* Lu₀.₆Sc₀.₄O₁.₀₉N₀.₂₇/SiGe: ML-r²SCAN with hybrid band edges (remark: a learned potential made the glass; this method failed a lab check) conduction band offset (insulator minus the semiconductor) 1.83 eV
* Al₀.₉Mg₀.₁O₀.₈₈N₀.₃₈/4H-SiC: ML-r²SCAN with hybrid band edges (remark: a learned potential made the glass; this method failed a lab check) conduction band offset (insulator minus the semiconductor) 0.50 eV
* Zr₀.₉Hf₀.₁O₂/WSe₂ monolayer: ML-r²SCAN with hybrid band edges (remark: a learned potential made the glass; this method failed a lab check) conduction band offset (insulator minus the semiconductor) 1.08 eV
* Ta₀.₉Be₀.₁O₂.₀₁N₀.₂₂/4H-SiC: ML-r²SCAN with hybrid band edges (remark: a learned potential made the glass; this method failed a lab check) conduction band offset (insulator minus the semiconductor) 0.13 eV
* Pr₂Si₂O₇/4H-SiC: ML-r²SCAN with hybrid band edges (remark: a learned potential made the glass; this method failed a lab check; 4f levels left out) conduction band offset (insulator minus the semiconductor) 1.63 eV
* La₀.₇Si₀.₃O₁.₆₅/GaN: ML-r²SCAN with hybrid band edges (remark: a learned potential made the glass; this method failed a lab check) conduction band offset (insulator minus the semiconductor) 2.35 eV
* Er₀.₅Ti₀.₅O₁.₀₇N₀.₄₆/4H-SiC: ML-r²SCAN with hybrid band edges (remark: a learned potential made the glass; this method failed a lab check; 4f levels left out) conduction band offset (insulator minus the semiconductor) -0.58 eV
* Al₀.₉Ba₀.₁O₁.₀₅N₀.₂₆/GaAs: ML-r²SCAN with hybrid band edges (remark: a learned potential made the glass; this method failed a lab check) conduction band offset (insulator minus the semiconductor) 1.93 eV
* Al₂Si₂O₇/InGaP₂: ML-r²SCAN with hybrid band edges (remark: a learned potential made the glass; this method failed a lab check) conduction band offset (insulator minus the semiconductor) 3.32 eV
* Ca₀.₉Ti₀.₁O₁.₁/4H-SiC: ML-r²SCAN with hybrid band edges (remark: a learned potential made the glass; this method failed a lab check) conduction band offset (insulator minus the semiconductor) -0.46 eV
* amorphous Ga0.6La0.4O1.5 on SiGe: ML-r²SCAN with hybrid band edges (remark: a learned potential made the glass; this method failed a lab check) conduction band offset (insulator minus the semiconductor) 1.19 eV
* Si₀.₆B₀.₄O₁.₈/3C-SiC: ML-r²SCAN with hybrid band edges (remark: a learned potential made the glass; this method failed a lab check) conduction band offset (insulator minus the semiconductor) 4.03 eV
* BeO₀.₇₃P₀.₁₈/Ge: ML-r²SCAN with hybrid band edges (remark: a learned potential made the glass; this method failed a lab check) conduction band offset (insulator minus the semiconductor) 3.44 eV
* Dy₀.₉Y₀.₁O₀.₉₁N₀.₃₉/MoS₂ monolayer: ML-r²SCAN with hybrid band edges (remark: a learned potential made the glass; this method failed a lab check; 4f levels left out) conduction band offset (insulator minus the semiconductor) 2.46 eV
* Si₃N₄/InAs: ML-r²SCAN with hybrid band edges (remark: a learned potential made the glass; this method failed a lab check) conduction band offset (insulator minus the semiconductor) 3.21 eV
* Hf₀.₉Lu₀.₁O₁.₉₅/GaN: ML-r²SCAN with hybrid band edges (remark: a learned potential made the glass; this method failed a lab check) conduction band offset (insulator minus the semiconductor) 1.86 eV